# Machine-learning estimates for materials that may not exist (not calculations)

[ML-r²SCAN+rVV10 with HSE06 band edges] alumina(01-12) [R-3c]/Ba2ZnSb2(010) [Ibam] heterojunction: valence offset (film less substrate) = -4.56 eV
[ML-r²SCAN] HgNb6Te8 (P-3, trigonal): plasma energy in r2SCAN = 1.80 eV
[ML-r²SCAN] non-crystalline 72.9TiO2·10.5La2O3·16.6HfO2 (remark: a learned potential made the glass): static dielectric constant = 27.3
[ML-r²SCAN] non-crystalline Ta0.7Ca0.3O1.271N0.519 (remark: a learned potential made the glass): static dielectric constant = 19.4
[ML-HSE] (311) LaNiBi surface (F-43m, cubic), from the bulk band edges: ionization potential = 3.40 eV
[ML-r²SCAN] (122) Lu2Al2Ga3As3S6 surface (Pmm2, orthorhombic): ionization potential = 5.70 eV
[ML-r²SCAN with HSE06 band edges] ScZnFeO4 (Cmcm, orthorhombic), Al(Zn), growth conditions giving the lowest defect formation energy (remark: further charges may be stable): formation energy with Fermi level in mid gap = -0.04 eV
[ML-r²SCAN+rVV10 with HSE06 band edges] 1L-ZrSe3 on a tantalum diselenide electrode (remark: this method failed a lab check): electron barrier = 0.90 eV
[ML-r²SCAN] Hf5Si3/gallium arsenide (001) stack: interface energy = 0.36 J/m²
[ML-HSE] Al4Sb3As (P-43m, cubic), La(Al) (remark: further charges may be stable): transition level above valence band (0/-1) = 1.54 eV
[ML-r²SCAN with HSE06 band edges] TiFeRuSi (F-43m), Al on Si's site (remark: further charges may be stable): transition level above valence band (0/-1) = 0.00 eV
[ML-r²SCAN] (100) Ba2In surface (Pnma, orthorhombic): work function = 2.12 eV
[ML-r²SCAN] La2YCu4Ga2 (C2/m, monoclinic): formation energy = -0.38 eV/atom
[ML-r²SCAN with HSE06's shift] non-crystalline As42Te28Se30 (remark: a learned potential made the glass; this method failed a lab check): estimated Tauc gap = 1.00 eV
[ML-r²SCAN+rVV10] CsCeTeS (P-6m2, hexagonal), Vac(S) (q = 0), S-rich chemical potentials: formation energy = 5.25 eV
[ML-r²SCAN] CrAmOS2 (C2/m, monoclinic), Vac(Cr) (q = 0), Cr-rich chemical potentials: formation energy = 4.41 eV
[ML-r²SCAN] a-SiO2/a-HfO2 heterostructure with a ternary oxide interlayer of 75 cation% Y and 25 cation% Dy (remark: a learned potential made the glass; this method failed a lab check; the HfO2 is largely crystalline): threshold shift = -0.390 V
[ML-r²SCAN] Y6SnP2S3 (C2/m, monoclinic): formation energy = -1.91 eV/atom
[ML-HSE] Mg4PoSe3 (P-6m2, hexagonal), Po(i) (remark: further charges may be stable): transition level above valence band (+1/0) = 0.27 eV
[ML-r²SCAN+rVV10] Sn4TeS3 (R3m, rhombohedral), Vac(Te) (q = 0), Te-rich chemical potentials: formation energy = 1.59 eV
[ML-r²SCAN] non-crystalline Mg0.4Si0.39Sr0.21O1.011N0.253 (remark: a learned potential made the glass): formation energy = -2.63 eV/atom
[ML-r²SCAN+rVV10 with HSE06 band edges] thallium bismuth sulfide (10-14) [R-3m]/copper indium sulfide (101) [I-42d] heterojunction: valence offset (film less substrate) = 0.23 eV
[ML-HSE] KB4O6 (R-3, rhombohedral), Be(B) (remark: further charges may be stable): transition level above valence band (0/-1) = 1.19 eV
[ML-r²SCAN] YPd(SeO4)2 (P-1) (remark: without LO-TO splitting): highest zone-center phonon = 912 cm-1